Estimates for ideal, clean interfaces

YGe(001)/TaSi$_{2}$(0001) by estimated r2SCAN+rVV10 -> work of separation 2.55 J m⁻²
Y(0001) on SiC(11−20) (4H structure) by estimated r2SCAN+rVV10 (remark: this method failed its lab check) -> work of separation 3.34 J m⁻²
Cr$_{3}$C$_{2}$(001)/BaO(100) by estimated r2SCAN+rVV10 (remark: this method failed a lab check: work of separation) -> work of separation 1.2 J m⁻²
ZrRu(110)/Ta$_{2}$Se(001) by estimated r2SCAN+rVV10 -> work of separation 1.6 J m⁻²
BaCu$_{2}$Se$_{2}$(101)/Ag$_{2}$BaSnS$_{4}$(010) by estimated r2SCAN+rVV10 -> work of separation 0.72 J m⁻²
SrCO$_{3}$(001)/NiPS$_{3}$(001) by estimated r2SCAN+rVV10 -> work of separation 0.4 J m⁻²
NdHg(111)/ZrGe$_{2}$(010) by estimated r2SCAN+rVV10 -> work of separation 2.29 J m⁻²
LaGa$_{2}$(0001)/SrMg$_{2}$Bi$_{2}$(10$\bar{1}$1) by estimated r2SCAN+rVV10 (remark: this method failed a lab check: work of separation) -> work of separation 1.15 J m⁻²